Properties predicted by machine learning for known or invented materials (not calculations):

Calculations on the neutral Zn vacancy in ZnRu$_2$O$_5$ (C2/c) (zinc-rich environment) with ML-DFT (r2SCAN) yield a formation enthalpy of 3.29 eV.